To the reader: each result here is what a machine-learned model estimates the named functional would give, not a calculation or measurement. Some random noise has been added.

For Co(0001) bonded to X2 oxyorthosilicate-type Y2SiO5(-111) with H at a coverage of 0.50 ML in between (remark: not checked against measurements), the work of separation expected from ML-predicted r2SCAN is 0.66 J/m2.
For the interfacial work of separation (both surfaces relaxed, impurity retained by the one that binds it more strongly) of a layer of V(110) on a substrate of Zr-ended 211 MAX-type Zr2SnC(0001) with H at a coverage of 0.12 ML sandwiched between them (remark: this method has passed no lab check, and failed one on pairs that react), ML-predicted r2SCAN+rVV10 yields 4.0 J/m2.
Next is ReB2(10-10) (rhenium diboride structure) covered first with 3.5 Zr atoms per square nanometre and then with Ir(111) (remark: not checked against measurements), where ML-predicted r2SCAN puts the relaxed work of separation (impurity left on the energetically preferred surface) at 3.6 J/m2.
With ML-predicted r2SCAN+rVV10, the work of separation for the interface between Tl(0001) and rhombohedral MoB2-type MoB2(01-12) containing B at a dose of 3.9e14 cm^-2 (remark: this method has passed no lab check, and failed one on pairs that react) is 1.5 J/m2.
For the Cu(111)/lithium niobate-type LiNbO3(11-20) junction incorporating Cr at 7.3 atoms per nm² (remark: this method failed a lab check: a work of adhesion's change between two substrates), the interfacial work of separation at the ML-predicted r2SCAN+rVV10 level of theory is about 1.6 J/m2.
With ML-predicted r2SCAN+rVV10, the film-substrate work of separation (including relaxation, with the impurity remaining on the surface where it is more stable) for a layer of Al(001) on a substrate of C40-type TaSi2(0001) with 0.67 ML of H sandwiched between them (remark: this method has passed no lab check, and failed one on pairs that react) is 1.8 J/m2.
For NiAl(110) in contact with Si-ended Ti3SiC2(0001) (312 MAX structure) across an interface containing H impurities at 2.2e14 cm⁻² (remark: this method has passed no lab check, and failed one on pairs that react), the relaxed separation work (lower of the values for leaving the impurity on the film or on the substrate) expected from ML-predicted r2SCAN+rVV10 is about 2.67 J/m².
The table lists the ML-predicted r2SCAN+rVV10 interfacial work of separation for Pt(111)/ZrO2(001) (baddeleyite structure) with an amount of C equivalent to 0.13 ML between film and substrate (remark: this method failed a lab check: a work of adhesion's change between two substrates) as 1.3 J/m².
The relaxed work of adhesion that ML-predicted r2SCAN assigns to Pd(111) on Si2N2O(110) (sinoite structure) with O at 10.9 atoms per nm² trapped beneath the film (remark: not checked against measurements) is 1.63 J/m².
[ML-predicted r2SCAN+rVV10] The relaxed film-substrate work of separation for Sn(100) deposited over Cr at a dose of 1.0e15 cm^-2 on rock salt-type VC(001) (remark: this method has passed no lab check, and failed one on pairs that react) is about 2.9 J/m2.
For an overlayer of Cu(001) on litharge-type SnO(001) with O at an areal density of 7.0 nm^-2 at the buried interface (remark: not checked against measurements), the separation energy per unit area (after relaxation, impurity kept on the side that minimizes the energy) expected from ML-predicted r2SCAN is 1.1 J/m2.
The short answer is that the ML-predicted r2SCAN+rVV10 film-substrate work of separation (including relaxation, with the impurity remaining on the surface where it is more stable) for the W(110)/tungsten carbide-type TaN(10-10) interface after the addition of H at 0.25 monolayer coverage (remark: this method has passed no lab check, and failed one on pairs that react) is 2.7 J/m2.
The value we adopt for the ML-predicted r2SCAN separation energy per unit area (after relaxation, impurity kept on the side that minimizes the energy) of K(110) on calcium hexaboride-type YB6(111) with N impurities at 6.9e14 cm⁻² between them (remark: not checked against measurements) is 1.2 J/m2.
The short answer is that the ML-predicted r2SCAN relaxed work of separation (impurity left on the energetically preferred surface) for a film of Rh(001) on AlF3(10-10) (rhombohedral trifluoride structure) with a sheet density of 2.5e14 C atoms per cm² at the interface (remark: not checked against measurements) is 0.1 J/m2.
For reference, the ML-predicted r2SCAN relaxed work of adhesion for S-ended Ti2SC(0001) (211 MAX structure) coated with Pt3Sn(111), with 13.9 atoms/nm² of Mn at the boundary (remark: not checked against measurements) is 2.7 J/m².
With the ML-predicted r2SCAN functional, the work of adhesion (energy per area to part the interface into relaxed surfaces, leaving the impurity where the energy is lower) for an interface holding B at 0.46 monolayer coverage between Cu(111) and Hf-ended HfB2(0001) (aluminium diboride structure) (remark: not checked against measurements) works out to 3.84 J/m².
In the ML-predicted r2SCAN+rVV10 description of the Mg(0001)/LaB6(111) (calcium hexaboride structure) junction incorporating F at 0.23 monolayer coverage (remark: this method has passed no lab check, and failed one on pairs that react), the relaxed film-substrate work of separation is about 1.1 J/m2.
